Machine-learning estimates, not calculations

zinc-blende InP, nearest-neighbour pair of the Li_i defect and the Sn-on-In substitution
functional: estimated HSE06
Fermi-level-dependent binding energy at mid-gap: -0.35 eV

4H-SiC [P63mc], nearest-neighbour configuration of the Se-on-C substitution and S at a site normally held by C
functional: ML-HSE06
pair binding energy (S_C(+2) + Se_C(0) → S_C–Se_C(+2)): 0.09 eV